Estimated by a model fitted to DFT

C15 MgCu2 (100) on a cubic TaN (100) substrate / ML-predicted r2SCAN+rVV10 / ideal work of separation: 1.81 J/m2
Pm-3m Ti3InN(111) on P-6m2 NbN(10-11) / ML-predicted r2SCAN+rVV10 / ideal work of separation: 3.73 J/m2
orthorhombic Zr2Se (100) on a rock-salt HgPo (110) substrate / ML-predicted r2SCAN+rVV10 / ideal work of separation: 1.85 J/m2
hexagonal TaSi2 (0001) on a hexagonal Hf5Al3N (0001) substrate / ML-predicted r2SCAN+rVV10 / ideal work of separation: 3.83 J/m2
cubic Ca (111) on a cubic TiRu (111) substrate / ML-predicted r2SCAN+rVV10 / ideal work of separation: 2.72 J/m2
pyroxene-type BiGaO3 (010) on an orthorhombic Sr2Sn (100) substrate / ML-predicted r2SCAN+rVV10 / ideal work of separation: 2.01 J/m2
hexagonal Cd (0001) on an orthorhombic V3B4 (001) substrate / ML-predicted r2SCAN+rVV10 / ideal work of separation: 2.39 J/m2
Ir(001) on C(001) (diamond structure) / ML-predicted r2SCAN+rVV10 (remark: this method failed its lab check) / ideal work of separation: 4.08 J/m2
CsCl-type TlCl (100) on a triclinic HfZrO4 (001) [baddeleyite (001)] substrate / ML-predicted r2SCAN+rVV10 / ideal work of separation: 0.35 J/m2
hexagonal PtSb (10-10) on a hexagonal YCu5 (10-10) substrate / ML-predicted r2SCAN+rVV10 / ideal work of separation: 2.34 J/m2
fcc Au (110) on a cubic HfPdSn (100) substrate / ML-predicted r2SCAN+rVV10 (remark: this method failed a lab check: work of separation) / ideal work of separation: 2.77 J/m2
I4/mcm W2B(211) on P4/nmm LaOBr(001) / ML-predicted r2SCAN+rVV10 (remark: this method failed a lab check: work of separation) / ideal work of separation: 0.51 J/m2